Surrogate-model predictions for materials that may not exist (not first-principles results):

[ML-r2SCAN+rVV10 with HSE06 band edges] Pd(001) on Mg-ended KMgF3(001) (cubic perovskite structure): electron barrier = 5.11 eV
[ML-PBEsol+U] Zn9SnS10 (C2, no. 5): static permittivity = 12.2
[ML-r2SCAN+rVV10 with HSE06 band edges] AgZnGaTe3 (Cm, no. 8), Al(Ga) center, in the growth that favours it most (remark: further charges may be stable): formation energy with Fermi level in mid gap = 0.00 eV
[ML-r2SCAN+rVV10] Cs2Sr3Cu2Sb2O10 (C2/m, no. 12): hole mass = 3.8 m_e
[ML-r²SCAN] BaIrW (P2_13, no. 198): estimated band gap = 0.00 eV
[ML-r2SCAN+U+rVV10 and HSE06] ZnBr2 (P-3m1, no. 164): electronic permittivity = 3.90
[ML-r2SCAN and r2SCAN+rVV10] MgP4Te (Pmn21): static permittivity = 10.7
[ML-r2SCAN+rVV10] a-Al53Ga13Ge31Se3 (remark: a learned potential made the glass): density = 4.34 g/cm³